Surrogate-model predictions

{"compound": "monoclinic zirconia", "space_group": "P2_1/c, No. 14", "system": "Cl_i-H_i complex", "method": "surrogate HSE06 hybrid DFT", "pair binding energy (energy released on pairing) for neutral pair from neutral constituents [eV]": 2.14}
{"compound": "rutile TiO2", "space_group": "P42/mnm", "system": "Fe on Ti's site next to Se on O's site", "method": "ML-estimated HSE06 hybrid DFT", "pair binding energy (energy released on pairing) for (Fe_Ti–Se_O)⁺⁵ formed from Fe_Ti⁺¹ + Se_O⁺⁴ [eV]": 0.24}
{"compound": "Si2N2O", "space_group": "Cmc21", "system": "interstitial Co next to interstitial O", "method": "ML-HSE06 hybrid DFT", "pair binding energy (energy released on pairing) for neutral pair from neutral constituents [eV]": 3.92}
{"compound": "rutile tin dioxide", "system": "diffusion of the Fe_Sn-Vac_Sn complex, net charge -5", "method": "ML-estimated HSE06 hybrid DFT", "migration barrier [eV]": 2.13}
{"compound": "zinc-blende cadmium telluride", "system": "N hopping between interstitial positions, singly negative", "method": "ML-predicted HSE06 hybrid DFT", "migration barrier [eV]": 1.02}
{"compound": "wurtzite aluminum nitride", "system": "As_N-Be_Al complex", "method": "estimated HSE06 hybrid DFT", "remark": "shallow levels aren't counted", "E(+2/+1) - E_VBM [eV]": 0.98}
{"compound": "diamond cubic silicon", "space_group": "Fd-3m, No. 227", "system": "Ag_Si-Au_Si complex", "method": "surrogate HSE06 hybrid DFT", "remark": "shallow levels aren't counted", "E(0/-1) - E_VBM [eV]": 0.69}
{"compound": "bixbyite indium oxide", "space_group": "Ia-3, No. 206", "system": "Ba_In-Na_i complex", "method": "ML-HSE06 hybrid DFT", "remark": "shallow levels aren't counted", "E(+1/0) - E_VBM [eV]": 0.51}
{"compound": "monoclinic hafnium oxide", "space_group": "P2_1/c, No. 14", "system": "Sc_Hf-Ta_Hf complex", "method": "ML-predicted HSE06 hybrid DFT", "pair binding energy (energy released on pairing) for (Sc_Hf–Ta_Hf)⁰ formed from Sc_Hf⁻¹ + Ta_Hf⁺¹ [eV]": 0.29}
{"compound": "zinc-blende InP", "space_group": "F-43m", "system": "Y on In's site next to a vacancy of P", "method": "estimated HSE06 hybrid DFT", "remark": "shallow levels aren't counted", "E(+1/-1) - E_VBM [eV]": 1.08}
{"compound": "zinc-blende gallium phosphide", "system": "Pd hopping between interstitial positions, net charge 0", "method": "ML-predicted r2SCAN meta-GGA", "migration barrier [eV]": 0.4}
{"compound": "4H-silicon carbide", "system": "diffusion of the Sc_C-Vac_C complex, singly negative", "method": "estimated r2SCAN meta-GGA", "migration barrier [eV]": 4.63}